Crystal, Space group, Case, Functional, Remark, Result
Ba5Be4PdPtAu, P4/m, (111) surface, ML-PBEsol, -, electron work function 2.38 eV
Zr9Mo4Cu, P63/mmc, "Mo/Zr site exchange, charge: 0", ML-r²SCAN, -, swap energy ΔE_swap for two nearby atoms 1.24 eV
Ti0.46La0.29Ge0.18Ta0.07O1.89 glass, -, -, ML-r²SCAN, a learned potential made the glass, static k value 21.3
Li6ZnBr8, Fm-3m, -, ML-r²SCAN, -, estimated bandgap energy 4.11 eV
Ge0.45Te0.22Se0.33 glass, -, -, ML-r²SCAN+rVV10, a learned potential made the glass, ΔE_f -0.06 eV atom⁻¹
(111) GeV4Se8 surface, P-4m2, -, ML-r²SCAN, -, surface energy 0.37 J/m^2
Ag2SiTeS2, Imm2, "neutral S vacancy, S-rich", ML-r²SCAN+rVV10, -, ΔE_f 1.82 eV
La3Cu2Au3, P-62m, -, ML-r²SCAN, -, unscreened plasma frequency 3.44 eV
MgB4O7 (magnesium tetraborate), C2/c, -, ML-HSE06, -, electronic part of the relative permittivity (ε_el) 2.82
(0001) Ta2Mo2S11 surface, R-3m, -, an ML model of the study of adsorption in HSE06 (starting from r²SCAN+rVV10's structures), -, E_ads(S) from HSE06 1.29 eV
Y4TiIn2Sn, P2/m, -, ML-r²SCAN, -, enthalpy of formation -0.50 eV atom⁻¹
Br in Ta at 550 K, -, -, ML-r²SCAN, -, ΔG_seg at grain boundaries -1.57 eV
In0.4375Ga0.5625Sb/In0.625Al0.375As on In0.875Al0.125As(001), -, -, ML-HSE06 + SOC, this method failed a lab check, barrier height for holes going from In0.4375Ga0.5625Sb to In0.625Al0.375As 0.96 eV
amorphous ScO0.91N0.39 on an AlGaAs2 substrate, -, -, ML-r²SCAN with hybrid band edges, a learned potential made the glass; this method failed a lab check, electron tunneling barrier 0.77 eV
"silicon strontium oxynitride glass (Sr/(Si+Sr) = 0.06, N/(N+O) = 0.22)", -, -, ML-r²SCAN, a learned potential made the glass, static k value 5.44
AlSnTaO6, P321, -, ML-r²SCAN+rVV10, -, shear modulus 117 GPa